Estimates for ideal, clean interfaces

## tetragonal K2PdCl4(111)/tetragonal LaOCl(001) junction
ML-r²SCAN+rVV10 results
W_sep: 0.27 J/m²

## Fd-3m NdPt2(100) on Fm-3m HfB12(110)
ML-r²SCAN+rVV10 results
W_sep: 4 J/m²